Estimates for ideal, clean interfaces

P42/mnm V8N(100) on Pm-3m SrTiO3(100) / ML-r²SCAN+rVV10 (remark: this method failed a lab check: work of separation) / work of interfacial separation: 2.9 J/m^2
trigonal ZrS₂(0001) on top of rhombohedral NaRhO₂(0001) / ML-r²SCAN+rVV10 / work of interfacial separation: 0.9 J/m^2
bcc Cr(100) on top of pyrite-type RuTe₂(100) / ML-r²SCAN+rVV10 (remark: this method failed a lab check: work of separation) / work of interfacial separation: 1.9 J/m^2
cubic CoSi(100) on top of face-centered cubic Ag(111) / ML-r²SCAN+rVV10 / work of interfacial separation: 2.2 J/m^2
Pm-3m ZrIr3(100) on I-4 Cu2ZnSnSe4(100) / ML-r²SCAN+rVV10 (remark: this method failed a lab check: work of separation) / work of interfacial separation: 3.1 J/m^2
orthorhombic MoP₂(010) on top of rhombohedral Ga₂O₃(10-11) / ML-r²SCAN+rVV10 (remark: this method failed a lab check: work of separation) / work of interfacial separation: 1.4 J/m^2
Im-3m W(110) on Pnma ZrGe(001) / ML-r²SCAN+rVV10 / work of interfacial separation: 3.5 J/m^2
rhombohedral PtTe(0001) on top of orthorhombic GeSe(100) / ML-r²SCAN+rVV10 (remark: this method failed a lab check: work of separation) / work of interfacial separation: 0.4 J/m^2